Surrogate-model predictions (not first-principles results)

[ML-r²SCAN+rVV10 with HSE06 band edges] P63mc ZnO(11-20) on F-43m InP(111)B: valence offset (film less substrate) = -1.32 eV
[ML-r²SCAN+rVV10 with HSE06 band edges] Fm-3m BaTe(100) on P42/mnm MnF2(100): valence offset (film less substrate) = 1.93 eV
[ML-r²SCAN+rVV10 with HSE06 band edges] triclinic HfZrO4(001) [baddeleyite (001)]/orthorhombic Sc2S3(001) heterojunction: valence offset (film less substrate) = -2.09 eV
[ML-r²SCAN+rVV10 with HSE06 band edges] cubic BaSe(100)/tetragonal BaTiO3(100) heterojunction: valence offset (film less substrate) = 2.05 eV